Surrogate-model predictions for known or invented materials (not calculations)

With ML-r²SCAN, we obtain for melt-quenched amorphous Si0.61C0.2N0.06H0.13 (ρ = 2.408 g/cm³) (remark: a learned potential made the glass) a static dielectric constant of 14.2.
With ML-r²SCAN, we obtain for melt-quenched amorphous Al2O3-MgO (molar ratio 49.3:50.7) (remark: a learned potential made the glass) a static dielectric constant of 8.8.
With ML-r²SCAN, we obtain for melt-quenched amorphous Ta2O5-Al2O3-HfO2-La2O3 (molar ratio 47.8:16.5:26.1:9.6) (remark: a learned potential made the glass) a static dielectric constant of 17.0.
With ML-r²SCAN, we obtain for amorphous Te68H18N14 at 2.344 g/cm³ (remark: a learned potential made the glass) a static dielectric constant of 27.5.
With ML-r²SCAN, we obtain for melt-quenched amorphous Al0.78Sr0.22O0.56N0.56 (remark: a learned potential made the glass) a static dielectric constant of 10.7.
Calculations on melt-quenched amorphous Al2O3-ZrO2-WO3 (molar ratio 38.9:40.3:20.8) with ML-r²SCAN (remark: a learned potential made the glass) yield a static dielectric constant of 12.9.
With ML-r²SCAN, we obtain for melt-quenched amorphous ZrO2-Al2O3-Ga2O3 (molar ratio 71:16.1:12.9) (remark: a learned potential made the glass) a static dielectric constant of 17.5.
Calculations on amorphous Cu51Bi25Nb24 oxide with ML-r²SCAN (remark: a learned potential made the glass) yield a static dielectric constant of 22.2.
With ML-r²SCAN, we obtain for melt-quenched amorphous Si0.87B0.08Al0.05O0.07N1.25 (remark: a learned potential made the glass) a static dielectric constant of 8.4.
Calculations on amorphous Sn42In32Zr19Zn7 oxide with ML-r²SCAN (remark: a learned potential made the glass) yield a static dielectric constant of 16.6.
Calculations on melt-quenched amorphous As44Se25Te23S8 with ML-r²SCAN (remark: a learned potential made the glass) yield a static dielectric constant of 15.6.
With ML-r²SCAN, we obtain for melt-quenched amorphous W0.5Si0.35Y0.15O1.48N0.63 (remark: a learned potential made the glass) a static dielectric constant of 11.8.